| compound | space group | case | theory | migration barrier E_m [eV] |
|---|---|---|---|---|
| triclinic SrMgS2 | #2 | Mg_i migration, ion charge: 2, path: the easiest | ML-HSE06 on a learned potential's paths | 0.65 |